Estimated by a model fitted to DFT

Y₃Ge₅(010) [Fdd2]/MgB₉N(011̄5) [R3̄m] junction by estimated r2SCAN+rVV10 (remark: this method failed a lab check: work of separation) -> work of separation 2.8 J/m²
WSi₂(110) [I4/mmm]/Al(110) [Fm3̄m] junction by estimated r2SCAN+rVV10 -> work of separation 2.6 J/m²
Cu₂CdSnTe₄(001) [I4̄2m]/BaO(100) [Fm3̄m] junction by estimated r2SCAN+rVV10 -> work of separation 0.4 J/m²
Mo₅Si₃(101) [I4/mcm]/Ta(110) [Im3̄m] junction by estimated r2SCAN+rVV10 -> work of separation 4.7 J/m²
Cmcm TiSi2(021) on P63/mmc Tc(0001) by estimated r2SCAN+rVV10 -> work of separation 4.2 J/m²
PrHg(100) [Pm3̄m]/Ba₂CaWO₆(001) [I4/m] junction by estimated r2SCAN+rVV10 (remark: this method failed a lab check: work of separation) -> work of separation 1.9 J/m²
SnTe(110) [Fm3̄m]/MgF₂(110) [P4₂/mnm] junction by estimated r2SCAN+rVV10 -> work of separation 0.4 J/m²
LaPt₂(111) [Fd3̄m]/PdCoO₂(0001) [R3̄m] junction by estimated r2SCAN+rVV10 -> work of separation 4.8 J/m²